Task: estimate the ML-DFT (r2SCAN) result for C1 Ca1 Si2 W2 (#123).
Answer: incompressibility 168 GPa

Q: What does ML-DFT (r2SCAN) give for Ba4 Bi1 O6 (#44)?
A: The incompressibility is 73 GPa.